Estimated by a model fitted to DFT

Crystal, Functional, Remark, Work of separation W_sep [J/m²]
I4/mcm Cr5B3(001) on P4/nmm BaHI(001), ML-predicted r²SCAN+rVV10, this method failed a lab check: work of separation, 0.87